Estimates, from a fitted model

# ML-estimated lattice parameter a [Å]; ML-estimated melting point [K]; ML-estimated enthalpy of formation [eV/at.]
SmNb2BiS8 (I4_1/amd, #141) = 7.2, 1424, -1.11
P5RhYb (P4/mmm, #123) = 6.4, 1483, -0.76
Sc0.84Y0.16Al3 (Pm-3m, #221) = 4.11, 1628, -0.47
Nb4Pd0.2SiBiSb (I4/mcm, #140) = 10.0, 1777, -0.40
Ba3Y4O9 (R3) = 6.27, 2332, -3.55
Pb0.591Cd0.277Sr0.1188Ba0.0132F2 (Fm-3m, #225) = 6.27, 1043, -2.60
bismuth phosphide (Fm-3m, #225) = 5.46, 773, -0.01
K2PdBr1.7Cl2.3 (P4/mmm, #123) = 6.8, 729, -1.54
Os0.83Pt0.17 (P6_3/mmc, #194) = 2.90, 2825, 0.02
YbCuNi (Fd-3m) = 6.4, 1093, -0.28
Sr2Sb3(AsO)2 (I4/mmm, #139) = 5.20, 1162, -1.30
KFe3H6Se2S14 (R-3m, #166) = 9.6, 598, -0.35
SrLa(NiO3)2 (P4/mmm, #123) = 4.00, 1739, -2.16
Co2VO (Fm-3m, #225) = 4.54, 1782, -0.93
Fe3BN (Pm-3m, #221) = 3.73, 1521, -0.27
Cd0.87Mn0.13Se (P6_3mc, #186) = 5.11, 1349, -0.72